Estimates for ideal, clean interfaces

ML-estimated r²SCAN+rVV10 run on Pm-3m ZrRu(110) on Pm-3m PbTiO3(100) (remark: this method failed a lab check: work of separation) finished: work of separation (WoS) = 2.33 J/m2
ML-estimated r²SCAN+rVV10 run on MnIr(101) on Bi₂TeO₆(110) (remark: this method failed a lab check: work of separation) finished: work of separation (WoS) = 2.95 J/m2
ML-estimated r²SCAN+rVV10 run on I4/mcm Mo5Si3(110) on Pnna BiNbO4(110) (remark: this method failed a lab check: work of separation) finished: work of separation (WoS) = 2.44 J/m2
ML-estimated r²SCAN+rVV10 run on P63mc CdBr2(0001) on P63mc GaN(10-10) finished: work of separation (WoS) = 0.3 J/m2
ML-estimated r²SCAN+rVV10 run on Pd₃Sn(100) on SrSn(111) finished: work of separation (WoS) = 2.5 J/m2
ML-estimated r²SCAN+rVV10 run on Pt₃Si(111̄) on SnSe(100) [Pnma] (remark: this method failed a lab check: work of separation) finished: work of separation (WoS) = 1.29 J/m2
ML-estimated r²SCAN+rVV10 run on P-3m1 TiTe2(0001) on I41/a CaZnF4(112) (remark: this method failed a lab check: work of separation) finished: work of separation (WoS) = 0.29 J/m2
ML-estimated r²SCAN+rVV10 run on Ti₃AlC(110) on LiZnN(110) (remark: this method failed a lab check: work of separation) finished: work of separation (WoS) = 3.42 J/m2
ML-estimated r²SCAN+rVV10 run on AgCuS(010) on NdB₃O₆(101̄) finished: work of separation (WoS) = 0.44 J/m2
ML-estimated r²SCAN+rVV10 run on Pm-3m ZrIr3(100) on I41/a SrZnF4(101) (remark: this method failed a lab check: work of separation) finished: work of separation (WoS) = 1.87 J/m2
ML-estimated r²SCAN+rVV10 run on WC(101̄1) on NbO(100) finished: work of separation (WoS) = 4.4 J/m2
ML-estimated r²SCAN+rVV10 run on Pnma Pt2Ge3(100) on Fm-3m Li2Te(110) (remark: this method failed a lab check: work of separation) finished: work of separation (WoS) = 0.97 J/m2
ML-estimated r²SCAN+rVV10 run on Ba₂ZrO₄(110) on SrMg₂N₂(101̄1) finished: work of separation (WoS) = 1.23 J/m2
ML-estimated r²SCAN+rVV10 run on Im-3m W(100) on Fd-3m Bi2Ir2O7(111) finished: work of separation (WoS) = 4.53 J/m2
ML-estimated r²SCAN+rVV10 run on CuAu(101) on B-ended ZrB2(0001) (aluminium diboride structure) (remark: this method has passed no lab check, and failed one on pairs that react) finished: interfacial cleavage energy = 3.39 J/m2
ML-estimated r²SCAN+rVV10 run on Pnma Sb2Se3(101) on R-3m Ba3As2O8(01-12) finished: work of separation (WoS) = 0.34 J/m2
ML-estimated r²SCAN+rVV10 run on NiMnSb(100) on Rb₂P₃(111) (remark: this method failed a lab check: work of separation) finished: work of separation (WoS) = 1.49 J/m2
ML-estimated r²SCAN+rVV10 run on Fe(110) on YGe(001) finished: work of separation (WoS) = 2.64 J/m2
ML-estimated r²SCAN+rVV10 run on LaPd₃(111) on Al(100) finished: work of separation (WoS) = 2.63 J/m2
ML-estimated r²SCAN+rVV10 run on YAg(100) on SnSe(010) [Cmcm] (remark: this method failed a lab check: work of separation) finished: work of separation (WoS) = 2.51 J/m2
ML-estimated r²SCAN+rVV10 run on MnIr(110) on RbCl(110) (remark: this method failed a lab check: work of separation) finished: work of separation (WoS) = 0.53 J/m2
ML-estimated r²SCAN+rVV10 run on CaMg₂Sb₂(101̄1) on OsSb₂(010) finished: work of separation (WoS) = 0.6 J/m2
ML-estimated r²SCAN+rVV10 run on Fm-3m K2PtCl6(100) on P42/nmc HfO2(001) finished: work of separation (WoS) = 0.28 J/m2
ML-estimated r²SCAN+rVV10 run on YSb(100) on Ca₄P₂O(001) (remark: this method failed a lab check: work of separation) finished: work of separation (WoS) = 1.27 J/m2